# Properties predicted by machine learning

We ran ML-DFT (r2SCAN) on Pd$_{8}$Si [P4/mmm] and found that its elastic stiffness constant C$_{44}$ is 68.5 GPa.

We ran ML-DFT (r2SCAN) on BaPt4P6 [P4mm] and found that its elastic stiffness constant C$_{44}$ is 60.6 GPa.